compound & theory & remark & static dielectric constant ε_0 \\
\hline
amorphous titanium boron tungsten oxide (B/(Ti+B+W) = 0.24, W/(Ti+B+W) = 0.15) & ML-r2SCAN & a learned potential made the glass & 17.3 \\
amorphous tin zirconium silicon oxide (Sn₀.₅₆Zr₀.₃₃Si₀.₁₁O₂) & ML-r2SCAN & a learned potential made the glass & 15.4 \\
amorphous Al91P9 oxide & ML-r2SCAN & a learned potential made the glass & 7.8 \\
amorphous Ag–Ge–S (50 at.% Ag, 18 at.% Ge and 32 at.% S) & ML-r2SCAN & a learned potential made the glass & 19.2 \\
amorphous silicon zirconium aluminum oxide (Zr/(Si+Zr+Al) = 0.17, Al/(Si+Zr+Al) = 0.11) & ML-r2SCAN & a learned potential made the glass & 5.58 \\
amorphous Ba–As–Sb–Te (18 at.% Ba, 31 at.% As, 18 at.% Sb and 33 at.% Te) & ML-r2SCAN & a learned potential made the glass & 26.2 \\
amorphous tantalum bismuth zinc yttrium oxide (Bi/(Ta+Bi+Zn+Y) = 0.24, Zn/(Ta+Bi+Zn+Y) = 0.1, Y/(Ta+Bi+Zn+Y) = 0.04) & ML-r2SCAN & a learned potential made the glass & 21.9 \\
amorphous tantalum silicon oxide (Si/(Ta+Si) = 0.04) & ML-r2SCAN & a learned potential made the glass & 18.2 \\
amorphous Ge29In18S53 & ML-r2SCAN & a learned potential made the glass & 20.1 \\
amorphous Ga–Ge–As–Se (7 at.% Ga, 61 at.% Ge, 6 at.% As and 26 at.% Se) & ML-r2SCAN & a learned potential made the glass & 20.9 \\
amorphous scandium lithium zirconium oxide (Li/(Sc+Li+Zr) = 0.33, Zr/(Sc+Li+Zr) = 0.12) & ML-r2SCAN & a learned potential made the glass & 17.6 \\
amorphous AlBLaON (25.6 at.% Al, 11 at.% B, 7.5 at.% La, 35.2 at.% O and 20.7 at.% N) & ML-r2SCAN & a learned potential made the glass & 11.6 \\
amorphous silicon strontium barium oxide (Sr/(Si+Sr+Ba) = 0.27, Ba/(Si+Sr+Ba) = 0.13) & ML-r2SCAN & a learned potential made the glass & 8.4 \\
amorphous As62In27La11 oxide & ML-r2SCAN & a learned potential made the glass & 11.9 \\
amorphous Zn37Mg36N27 oxide & ML-r2SCAN & a learned potential made the glass & 10.6 \\
amorphous gallium lanthanum titanium oxide (La/(Ga+La+Ti) = 0.08, Ti/(Ga+La+Ti) = 0.07) & ML-r2SCAN & a learned potential made the glass & 13.1 \\